Calculated results with some random noise added

wurtzite GaN, beryllium substituting for gallium paired with a magnesium atom occupying a gallium site / approximate HSE06 / binding energy in the neutral charge state 0 eV
m-ZrO2, La_Zr-La_Zr pair / approximate HSE06 (remark: the host may rearrange around La_Zr–La_Zr(+2); the host may rearrange around La_Zr(+1)) / fixed-charge binding energy (q = +2) 0.97 eV
cuprite Cu2O, extra, interstitial H atom paired with a H atom at an interstitial site / approximate HSE06 (remark: the host may rearrange around H_i–H_i(-2); the host may rearrange around H_i(-1)) / stabilization energy of the pair in H_i(-1) + H_i(-1) → H_i–H_i(-2) 0.45 eV
HfZrO4 (Pc), O vacancy with N on the O sublattice as its nearest neighbour, an ordered alloy / approximate HSE06 (remark: the host may rearrange around N_O–v_O(+7); N_O–v_O(+7) may not be converged; the host may rearrange around N_O(+5); N_O(+5) may not be converged; a level of N_O–v_O may be missing) / binding energy of the pair in charge state +7 -0.7 eV